The ML-estimated Debye temperature θ_D associated with LaCuAs2 is 280 kelvin.